Estimated by a model fitted to DFT

We ran surrogate HSE06 on the 1NN complex of the Au_Si substitutional defect with substitutional O on the C site in 4H-SiC and found that its binding energy (positive if they attract) (Au_Si(-1) + O_C(+2) → Au_Si–O_C(+1)) is 2.44 eV.

When Ag on Y's site next to Ti on Y's site in cubic Y2O3 (Ia-3) is calculated with surrogate HSE06, the binding energy of the pair in charge state +2 is 0.37 eV.

We ran ML-HSE06 on B on the Hf site next to a Nb atom occupying a Hf site in monoclinic HfO2 (remark: shallow levels aren't counted) and found that its thermodynamic charge transition level (-2/-3) from the valence band is 5.32 eV.

When Si replacing a Zn atom paired with Y in place of one Zn atom in InGaZnO4 (P2/m) (an ordered alloy) is calculated with ML-HSE06 (remark: shallow levels aren't counted), the transition level for +3/+1 relative to the VBM is 2.94 eV.

We ran surrogate HSE06 on the Zn-on-Ga substitution immediately neighbouring the Ti_Ga substitutional defect in wurtzite GaN and found that its stabilization energy of the pair in Ti_Ga(+1) + Zn_Ga(-1) → Ti_Ga–Zn_Ga(0) is 0.62 eV.

We ran ML-estimated HSE06 on the +4 state of diffusing Si interstitials in LiTaO3 (rhombohedral) and found that its diffusion barrier is 2.15 eV.

When B occupying one Si site paired with the Na-on-Si substitution at nearest-neighbour distance in β-Si3N4 is calculated with ML-predicted HSE06, the association energy for B_Si(0) + Na_Si(+1) → B_Si–Na_Si(+1) is 1.43 eV.

We ran estimated HSE06 on Ga substituting for Mo and Nb at a site normally held by Mo on neighbouring sites in bulk 2H-MoS2 and found that its fixed-charge binding energy (q = -1) is 0.06 eV.

We ran estimated HSE06 on In on Ga's site next to interstitial Be in β-Ga2O3 and found that its binding energy (positive if they attract) (In_Ga(0) + Be_i(0) → In_Ga–Be_i(0)) is 0.19 eV.

We ran ML-estimated HSE on Ti substituting for Mg next to the vanadium interstitial in periclase (magnesium monoxide) (remark: shallow levels aren't counted) and found that its ε(+3/+4) − Ev is 2.18 eV.

We ran estimated HSE06 on Ag substituting for Si paired with the Na_i defect at nearest-neighbour distance in hafnon (HfSiO4) (remark: shallow levels aren't counted) and found that its -1/-2 transition level relative to the CBM (downward) is 4.82 eV.

When a complex of a Mo_Al substitution and a strontium atom occupying an aluminum site in wurtzite AlN is calculated with ML-estimated HSE06, the Fermi-level-dependent binding energy at the valence band's top is -0.43 eV.

When a complex of an Al atom occupying a Zn site and Cl at a Te site in ZnTe (F-43m) is calculated with ML-predicted HSE06, the Fermi-level-dependent binding energy at the conduction band's bottom is 0.83 eV.

We ran ML-predicted HSE06 on S occupying one O site paired with substitutional Hf on the Cu site at nearest-neighbour distance in cuprite Cu2O and found that its complex binding energy with E_F at the valence band's top is -0.01 eV.

We ran ML-predicted r2SCAN on Mo in interstitial configuration in charge state +2 in wurtzite BeO and found that its migration energy is 1.96 eV.

We ran ML-predicted HSE06 on the Ca_In-N_i complex in cubic InP (F-43m) (remark: shallow levels aren't counted) and found that its ε(0/-1) above the valence band maximum is 0.98 eV.